Approximate values from a learned model for possibly hypothetical materials (not calculations).

ML-r²SCAN gives Ba₁₃Zn₁₄Ga₅Pd₇ (space group P4₃32) an E of 42 GPa.

ML-r²SCAN gives BiV₂SbO₈ (space group C2) an E of 49 GPa.